# Predictions of a model fitted to DFT (not first-principles results)

[ML-r2SCAN, quasi-harmonic to first order] CoB (Pnma): mean linear thermal expansion coefficient at 300 K from r2SCAN = 7.4 10⁻⁶/K
[ML-r2SCAN, quasi-harmonic to first order] W3SiN6 (P31m): mean linear thermal expansion coefficient at 300 K from r2SCAN = 4.4 10⁻⁶/K
[ML-r2SCAN, quasi-harmonic to first order] Hf7TaGaC4 (I-4m2): mean linear thermal expansion coefficient at 300 K from r2SCAN = 5.8 10⁻⁶/K
[ML-r2SCAN, quasi-harmonic to first order] NH4CuCl3 (P-4m2): mean linear thermal expansion coefficient at 300 K from r2SCAN = 23.7 10⁻⁶/K
[ML-r2SCAN+U] MgMnN2 (P63/mmc): mean linear CTE at 300 K = 7.6 10⁻⁶/K
[ML-r2SCAN+rVV10] P (P63/mmc): mean linear CTE at 300 K = 9.2 10⁻⁶/K
[ML-r2SCAN, quasi-harmonic to first order] Cu13Pt3 (P4/mmm): mean linear thermal expansion coefficient at 300 K from r2SCAN = 13.1 10⁻⁶/K
[ML-r2SCAN] SnNa4Ba8O12 (R-3m): mean linear CTE at 300 K = 15.6 10⁻⁶/K
[ML-r2SCAN] TiLa3As5 (P63/mcm): mean linear CTE at 300 K = 13.3 10⁻⁶/K
[ML-r2SCAN+rVV10] Al2TeS2 (I41md): mean linear CTE at 300 K = 8.4 10⁻⁶/K
[ML-r2SCAN] CaFe2Si2 (I4/mmm): mean linear CTE at 300 K = 10.7 10⁻⁶/K
[ML-r2SCAN+U] BaSr11Fe8O24 (P4mm): mean linear CTE at 300 K = 12.0 10⁻⁶/K
[ML-r2SCAN, quasi-harmonic to first order] Ru2Co7 (P-31m): mean linear thermal expansion coefficient at 300 K from r2SCAN = 10.6 10⁻⁶/K
[ML-r2SCAN, quasi-harmonic to first order] La2CaSrO2F6 (R3m): mean linear thermal expansion coefficient at 300 K from r2SCAN = 16.6 10⁻⁶/K
[ML-r2SCAN, quasi-harmonic to first order] Cd4BaSe2S3 (P-4m2): mean linear thermal expansion coefficient at 300 K from r2SCAN = 6.9 10⁻⁶/K
[ML-r2SCAN, quasi-harmonic to first order] Sr3P4Pt5Au14 (Immm): mean linear thermal expansion coefficient at 300 K from r2SCAN = 14.5 10⁻⁶/K
[ML-r2SCAN] Zn6Mg2Ge3 (Pmmm): mean linear CTE at 300 K = 22.1 10⁻⁶/K
[ML-r2SCAN, quasi-harmonic to first order] Hf2ScC3 (Immm): mean linear thermal expansion coefficient at 300 K from r2SCAN = 6.1 10⁻⁶/K
[ML-r2SCAN, quasi-harmonic to first order] HfZrAl2In2C5 (P21/c): mean linear thermal expansion coefficient at 300 K from r2SCAN = 7.0 10⁻⁶/K
[ML-r2SCAN, quasi-harmonic to first order] C5H5BrN2 (P21/c): mean linear thermal expansion coefficient at 300 K from r2SCAN = 24.5 10⁻⁶/K
[ML-r2SCAN, quasi-harmonic to first order] Ti9Ta2AsN7 (P-31m): mean linear thermal expansion coefficient at 300 K from r2SCAN = 7.0 10⁻⁶/K
[ML-r2SCAN] Sn3Te4 (Pm-3m): mean linear CTE at 300 K = 17.0 10⁻⁶/K
[ML-r2SCAN] Dy2Eu3Si3 (P4/mmm): mean linear CTE at 300 K = 11.8 10⁻⁶/K
[ML-r2SCAN, quasi-harmonic to first order] GaGdLi2S4 (I-42d): mean linear thermal expansion coefficient at 300 K from r2SCAN = 15.2 10⁻⁶/K